# Surrogate-model predictions (not calculations)

[ML-r²SCAN] intermetallic PdNb2Sn (space group P4/mmm): cohesive energy with spin-orbit coupling = 5.27 eV/atom
[ML-r2SCAN+rVV10] Nb3SIBr6 (space group P3m1): cohesive energy with spin-orbit coupling = 4.12 eV/atom
[ML-r²SCAN] Ti3Si3BiPd (space group Pmm2): cohesive energy with spin-orbit coupling = 4.77 eV/atom
[ML-r²SCAN] Zr2Au2As3 (space group C2/m): cohesive energy with spin-orbit coupling = 4.53 eV/atom
[ML-r²SCAN] intermetallic Ba2PdZn3Y4 (space group P4mm): cohesive energy with spin-orbit coupling = 3.24 eV/atom
[ML-r²SCAN] scandium zirconium antimonide Sc3ZrSb2 (space group P-4m2): cohesive energy with spin-orbit coupling = 4.62 eV/atom
[ML-r²SCAN] HgCu3(SnO3)4 (space group R32): cohesive energy with spin-orbit coupling = 4.22 eV/atom
[ML-r²SCAN] La2ZnSi6Pt3Rh4 (space group P-4m2): cohesive energy with spin-orbit coupling = 5.55 eV/atom
[ML-r²SCAN] intermetallic WNi9In2 (space group P4/mmm): cohesive energy with spin-orbit coupling = 4.51 eV/atom
[ML-r²SCAN] intermetallic Fe3W2 (space group P4/nmm): cohesive energy with spin-orbit coupling = 5.76 eV/atom
[ML-r2SCAN+rVV10] CuSnSbAs (space group R3m): cohesive energy with spin-orbit coupling = 3.25 eV/atom
[ML-r²SCAN] intermetallic Pd2Zn2In (space group Cmmm): cohesive energy with spin-orbit coupling = 3.11 eV/atom
[ML-r²SCAN] intermetallic TaMn4Pt (space group F-43m): cohesive energy with spin-orbit coupling = 4.44 eV/atom
[ML-r2SCAN+rVV10] Na9CoSi6O18 (space group R-3): cohesive energy with spin-orbit coupling = 5.34 eV/atom
[ML-r²SCAN] Bi4BS5 (space group C2/m): cohesive energy with spin-orbit coupling = 2.99 eV/atom
[ML-r²SCAN] nickel tin arsenide NiSnAs2 (space group Pmn21): cohesive energy with spin-orbit coupling = 3.50 eV/atom
[ML-r²SCAN] Fe2Co2MoIrAl2 (space group P-4m2): cohesive energy with spin-orbit coupling = 4.99 eV/atom
[ML-r²SCAN] TaRuB4 (space group Immm): cohesive energy with spin-orbit coupling = 6.87 eV/atom
[ML-r2SCAN+rVV10] Cs2K3Yb6TeP6 (space group P4mm): cohesive energy with spin-orbit coupling = 3.51 eV/atom
[ML-r²SCAN] Sr2MgIn2Sn6 (space group Immm): cohesive energy with spin-orbit coupling = 2.81 eV/atom
[ML-r²SCAN] intermetallic Sc3Ga2Cu3 (space group P-62m): cohesive energy with spin-orbit coupling = 4.12 eV/atom
[ML-r²SCAN] IrSbS (space group P21/c): cohesive energy with spin-orbit coupling = 4.53 eV/atom
[ML-r2SCAN+rVV10] Cs2ZrTe3 (space group Cmcm): cohesive energy with spin-orbit coupling = 3.63 eV/atom
[ML-r²SCAN] intermetallic CoPt12Zn3 (space group P4/mmm): cohesive energy with spin-orbit coupling = 4.71 eV/atom
[ML-r2SCAN+rVV10] Cs4AuOBr (space group Cmcm): cohesive energy with spin-orbit coupling = 2.64 eV/atom
[ML-r²SCAN] Ba2Au4In2Zn (space group I4/mmm): cohesive energy with spin-orbit coupling = 3.27 eV/atom
[ML-r²SCAN] intermetallic Pt2Al3 (space group P-3m1): cohesive energy with spin-orbit coupling = 5.26 eV/atom
[ML-r²SCAN] copper manganese sulfide CuMnS2 (space group Cm): cohesive energy with spin-orbit coupling = 3.95 eV/atom
[ML-r²SCAN] intermetallic Ba2Sn4Au3Mg (space group P-4m2): cohesive energy with spin-orbit coupling = 3.52 eV/atom
[ML-r²SCAN] intermetallic CoSr8In4 (space group C2/m): cohesive energy with spin-orbit coupling = 2.43 eV/atom
[ML-r²SCAN] intermetallic HfTa2Al2 (space group P4/mbm): cohesive energy with spin-orbit coupling = 5.94 eV/atom
[ML-r²SCAN] dysprosium gallium cobalt selenide Dy3GaCo2Se6 (space group Immm): cohesive energy with spin-orbit coupling = 4.59 eV/atom